Machine-learning estimates, not calculations

crystal & theory & remark & interfacial work of separation [J/m^2] \\
\hline
CoAl(110) on OsB2(210) (ruthenium diboride structure) & surrogate r²SCAN+rVV10 & this method has passed no lab check, and failed one on pairs that react & 3.6 \\